Within ML-r2SCAN with HSE06 band edges, an O vacancy in Sr7Zr(BO3)6 in R-3 (remark: further charges may be stable) is found to have a (0/+) donor level above the valence band of 3.46 eV. Na3Cr2P3S12 in P21/c was studied in ML-r2SCAN meta-GGA, where its mean κ_lat at 300 K with no phonon–isotope scattering (r2SCAN phonon BTE) equals 0.68 W/(m K). Within ML-HSE06 hybrid DFT, RbLuMo2O8 in P-3m1 is found to have a predicted energy gap of 5.55 eV. The (-111) surface of FeNbF6 in P-1 (from the bulk band edges) was studied in ML-r2SCAN+U, where its E_vac − E_VBM equals 5.25 eV. Within ML-r2SCAN meta-GGA, MgGaAl4 in Cmcm is found to have a predicted energy gap of 0.00 eV. Tl2Cd5Te8 in I-4m2 (temperature: 300) was studied in ML-r2SCAN+rVV10, where its mean κ_lat at 300 K with no phonon–isotope scattering (r2SCAN phonon BTE) equals 1.13 W/(m K). Within an ML model of a dielectric-dependent hybrid + SOC, the junction between β-(In0.25Ga0.75)2O3 and β-(Al0.75Ga0.25)2O3, coherently strained to (001)-oriented β-Ga2O3 (remark: this method failed a lab check) is found to have a valence band offset ΔE_v (positive if lower in β-Al1.5Ga0.5O3) of 0.42 eV. Within ML-r2SCAN+rVV10 with HSE06 band edges, the TiSe2/1L-SnS contact (remark: this method failed a lab check) is found to have an n-SBH of 1.88 eV.